Surrogate-model predictions

Ta(110) on BaO-terminated BaSnO$_3$(001) (cubic perovskite type) was studied in ML-r2SCAN+rVV10 (remark: this method failed a lab check: a work of adhesion's change between two substrates), where its separation work equals 1.34 J m-2.